Crystal; Space group; Case; Method; Thermal-conductivity-weighted median phonon group velocity [km/s]
NiNb₂O₆; P4/nbm, no. 125; temperature: 300 K; ML-DFT (r2SCAN); 3.41
Nd₆Tl₃Cu₃RhS₁₄; P1, no. 1; temperature: 300 K; ML-DFT (r2SCAN); 1.51
CaLa₄Te₇; Cm, no. 8; temperature: 300 K; ML-DFT (r2SCAN); 1.55
NiAl₄O₇; C2/c, no. 15; temperature: 300 K; ML-DFT (r2SCAN); 4.18